a-TaWAlTiOx (Ta:W:Al:Ti = 61:21:13:5); ML-r2SCAN with HSE06's shift (remark: a learned potential made the glass; this method failed a lab check); predicted Tauc gap 4.3 eV
a-Si-Ta-La-O-N (cation ratio Si:Ta:La = 50:41:9, N/(N+O) = 0.5); ML-r2SCAN with HSE06's shift (remark: a learned potential made the glass; this method failed a lab check); predicted Tauc gap 3.5 eV